Estimated by a model fitted to DFT

surrogate HSE06 hybrid DFT gives a substitutional F impurity at the N site paired with a Ga self-interstitial in wurtzite gallium nitride a binding energy for F(N)^{0} + Ga(i)^{+} + 2 e⁻ -> (F(N)-Ga(i))^{-} (positive = bound) of 2.03 eV. surrogate HSE06 hybrid DFT gives a C-on-Si antisite paired with interstitial Na in 3C-silicon carbide (space group No. 216) a binding energy for C(Si)^{0} + Na(i)^{+} -> (C(Si)-Na(i))^{+} (positive = bound) of 0.32 eV. ML-predicted HSE06 hybrid DFT predicts that a substitutional C impurity at the Al site paired with a substitutional Nb impurity at the Al site in alpha-alumina (space group No. 167) has a binding energy for C(Al)^{3-} + Nb(Al)^{0} -> (C(Al)-Nb(Al))^{3-} (positive = bound) of 2.56 eV. ML-HSE06 hybrid DFT gives Lu on Hf's site next to interstitial O in HfZrO4 (space group Pc) (an ordered alloy) a binding energy for Lu(Hf)^{-} + O(i)^{2+} -> (Lu(Hf)-O(i))^{+} (positive = bound) of 0.68 eV. estimated HSE06 hybrid DFT gives a substitutional C impurity at the O site paired with interstitial Cu in hexagonal lanthanum oxide (space group No. 164) a binding energy for C(O)^{0} + Cu(i)^{+} -> (C(O)-Cu(i))^{+} (positive = bound) of 0.87 eV. surrogate HSE06 hybrid DFT gives Na on Ga's site next to Se on As's site in zinc-blende GaAs (space group F-43m) a binding energy for Na(Ga)^{2-} + Se(As)^{+} -> (Na(Ga)-Se(As))^{-} (positive = bound) of 1.08 eV. estimated HSE06 hybrid DFT gives a substitutional Hf impurity at the Zr site paired with a substitutional S impurity at the O site in monoclinic zirconia (space group No. 14) a binding energy for Hf(Zr)^{0} + S(O)^{-} -> (Hf(Zr)-S(O))^{-} (positive = bound) of 0.06 eV. ML-estimated HSE06 hybrid DFT predicts that a substitutional Cd impurity at the Si site paired with a substitutional Mg impurity at the Si site in low quartz (silica) has a binding energy for Cd(Si)^{-} + Mg(Si)^{0} -> (Cd(Si)-Mg(Si))^{-} (positive = bound) of 2.57 eV. surrogate HSE06 hybrid DFT predicts that a substitutional B impurity at the Mg site paired with a substitutional Zr impurity at the Mg site in magnesium oxide (space group No. 225) has a binding energy for neutral pair from neutral constituents (positive = bound) of 1.56 eV. estimated HSE06 hybrid DFT gives a substitutional Si impurity at the Be site paired with interstitial Cu in wurtzite beryllium oxide a binding energy for Fermi energy at mid-gap (positive = bound) of -1.39 eV. estimated HSE06 hybrid DFT gives interstitial Cr paired with interstitial O in diamond cubic silicon (space group No. 227) a binding energy for Fermi energy at the conduction band edge (positive = bound) of 0.55 eV. ML-estimated HSE06 hybrid DFT predicts that a substitutional In impurity at the Si site paired with a substitutional Mg impurity at the Si site in beta-silicon nitride has a binding energy for In(Si)^{+} + Mg(Si)^{0} -> (In(Si)-Mg(Si))^{+} (positive = bound) of 0.86 eV. surrogate HSE06 hybrid DFT gives As on Al's site next to Zr on Al's site in wurtzite AlN (space group P63mc) a binding energy for As(Al)^{2-} + Zr(Al)^{-} -> (As(Al)-Zr(Al))^{3-} (positive = bound) of 1.3 eV. ML-predicted HSE06 hybrid DFT predicts that interstitial C paired with interstitial Fe in o-hafnium oxide (space group No. 29) has a binding energy for C(i)^{0} + Fe(i)^{+} -> (C(i)-Fe(i))^{+} (positive = bound) of 0.74 eV. ML-estimated HSE06 hybrid DFT predicts that a substitutional B impurity at the Ge site paired with a substitutional Ga impurity at the O site in α-quartz germanium dioxide has a binding energy for neutral pair from neutral constituents (positive = bound) of 4.19 eV. ML-estimated HSE06 hybrid DFT gives a substitutional Cu impurity at the Ti site paired with a substitutional P impurity at the Ti site in rutile titanium dioxide (space group No. 136) a binding energy for neutral pair from neutral constituents (positive = bound) of 3.06 eV. surrogate HSE06 hybrid DFT gives a substitutional P impurity at the Sn site paired with a substitutional Y impurity at the Sn site in α-tin monoxide a binding energy for Fermi energy at the valence band edge (positive = bound) of 0.13 eV. ML-predicted HSE06 hybrid DFT predicts that a substitutional As impurity at the O site paired with a substitutional W impurity at the Sn site in tetragonal rutile tin dioxide has a binding energy for As(O)^{-} + W(Sn)^{+} -> (As(O)-W(Sn))^{0} (positive = bound) of 1.26 eV. ML-HSE06 hybrid DFT gives a substitutional Na impurity at the Y site paired with interstitial Cu in cubic yttrium oxide a binding energy for Na(Y)^{-} + Cu(i)^{2+} -> (Na(Y)-Cu(i))^{+} (positive = bound) of 1.99 eV. surrogate HSE06 hybrid DFT predicts that a substitutional C impurity at the O site paired with a substitutional Na impurity at the Ga site in beta-gallium oxide (space group No. 12) has a binding energy for C(O)^{0} + Na(Ga)^{2-} -> (C(O)-Na(Ga))^{2-} (positive = bound) of -0.55 eV. estimated HSE06 hybrid DFT gives a substitutional C impurity at the In site paired with an In self-interstitial in cubic indium oxide a binding energy for Fermi energy at the conduction band edge (positive = bound) of 3.08 eV. ML-estimated HSE06 hybrid DFT gives Ga on O's site next to Ga on O's site in wurtzite ZnO (space group P63mc) a binding energy for Ga(O)^{-} + Ga(O)^{-} -> (Ga(O)-Ga(O))^{2-} (positive = bound) of 0.39 eV. ML-estimated HSE06 hybrid DFT predicts that Cu on Si's site next to Hf on Si's site in HfSiO4 (space group I41/amd) has a binding energy for Cu(Si)^{+} + Hf(Si)^{+} -> (Cu(Si)-Hf(Si))^{2+} (positive = bound) of 0.26 eV. surrogate HSE06 hybrid DFT predicts that a substitutional C impurity at the S site paired with interstitial Be in molybdenite (molybdenum disulfide) (space group No. 194) has a binding energy for C(S)^{-} + Be(i)^{+} -> (C(S)-Be(i))^{0} (positive = bound) of 3.2 eV. estimated HSE06 hybrid DFT predicts that interstitial Na paired with interstitial Na in zinc-blende gallium phosphide (space group No. 216) has a binding energy for Na(i)^{+} + Na(i)^{+} -> (Na(i)-Na(i))^{2+} (positive = bound) of -0.3 eV. ML-HSE06 hybrid DFT predicts that a substitutional Y impurity at the Al site paired with a vacant La site in rhombohedral lanthanum aluminate (space group No. 167) has a binding energy for Y(Al)^{+} + Vac(La)^{0} -> (Y(Al)-Vac(La))^{+} (positive = bound) of 1.32 eV. ML-HSE06 hybrid DFT predicts that a substitutional N atom paired with interstitial Ni in diamond (carbon) has a binding energy for N(C)^{-} + Ni(i)^{-} -> (N(C)-Ni(i))^{2-} (positive = bound) of 1.68 eV.